These calculated values have been blurred a little, so none is exact.

The approximate PBE0 prediction for the binding energy E_b (positive = bound) for Cl_O⁺¹ + Ti_Ga⁺¹ -> (Cl_O-Ti_Ga)⁺² of Cl on O's site next to Ti on Ga's site in β-Ga2O3 (C2/m) is about -0.60 eV.
The entry for a defect pair of an Y atom occupying a Zr lattice site and an Y atom occupying a Zr lattice site (Y_Zr–Y_Zr) in hafnium zirconate (Pc, #7, an ordered alloy) records the approximate hybrid DFT (HSE06) binding energy E_b (positive = bound) for Y_Zr⁻¹ + Y_Zr⁻¹ -> (Y_Zr-Y_Zr)⁻² as -0.2 eV.
The approximate hybrid DFT (HSE06) data give the binding energy E_b (positive = bound) for Vac_Hf⁰ + Vac_O⁺² -> (Vac_Hf-Vac_O)⁺² for a vacancy of Hf next to a vacancy of O in monoclinic HfO2 (P21/c) (remark: the host may rearrange around v_Hf–v_O(+2); a lower state of v_Hf–v_O(+2) may be missing; the host may rearrange around v_Hf(0)) as 0.49 eV.
Approximate PBE0 binding energy E_b (positive = bound) for C_B⁺¹ + C_N⁰ -> (C_B-C_N)⁺¹ for C on B's site next to C on N's site in BN (F-43m): about 1.55 eV.
Within the approximate hybrid DFT (HSE06) approximation, the binding energy E_b (positive = bound) for E_F = E_v + E_g/2 for N on O's site next to interstitial H in bixbyite In2O3 (Ia-3) takes the value about 0.0 eV.
As for a defect pair of an In atom occupying a Sn lattice site and a Sb atom occupying a Sn lattice site (In_Sn–Sb_Sn) in rutile tin(IV) oxide, the binding energy E_b (positive = bound) for In_Sn⁻¹ + Sb_Sn⁺¹ -> (In_Sn-Sb_Sn)⁰ with approximate hybrid DFT (HSE06) comes out at 0.83 eV.
Modelling a defect pair of a Si-on-Hf antisite and a Hf vacancy defect (Si_Hf–Vac_Hf) in hafnon (hafnium(IV) silicate) with approximate PBE0, one finds that the binding energy E_b (positive = bound) for Si_Hf⁰ + Vac_Hf⁻² -> (Si_Hf-Vac_Hf)⁻² is 2.31 eV.
The approximate hybrid DFT (HSE06) prediction for the binding energy E_b (positive = bound) for Be_B⁻¹ + Vac_B⁰ -> (Be_B-Vac_B)⁻¹ of a defect pair of a Be atom occupying a B lattice site and a B vacancy defect (Be_B–Vac_B) in cubic boron monoarsenide (F4̄3m, #216) is 0.31 eV.
For reference, the approximate hybrid DFT (HSE06) binding energy E_b (positive = bound) for N_O⁺³ + Si_Sc⁺¹ -> (N_O-Si_Sc)⁺⁴ for N on O's site next to Si on Sc's site in cubic Sc2O3 (Ia-3) is about 1.07 eV.
The approximate PBE0 result for the binding energy E_b (positive = bound) for C_Al⁻³ + Zr_Al⁻¹ -> (C_Al-Zr_Al)⁻⁴ of C on Al's site next to Zr on Al's site in α-Al2O3 (R-3c) (remark: C_Al–Zr_Al(-4) has rearranged away from the named sites; the host may rearrange around C_Al–Zr_Al(-4); the host may rearrange around C_Al(-3)) is 3.76 eV.
Using approximate hybrid DFT (HSE06), we find that the binding energy E_b (positive = bound) for Hᵢ⁺¹ + Hᵢ⁺¹ -> (Hᵢ-Hᵢ)⁺² for interstitial H next to interstitial H in zinc-blende InP (F-43m) is -0.2 eV.
Estimated binding energy E_b (positive = bound) for Ge_C⁰ + Vac_C⁰ -> (Ge_C-Vac_C)⁰ for Ge on C's site next to a vacancy of C in C (Fd-3m) (approximate hybrid DFT (HSE06)): 5.73 eV.
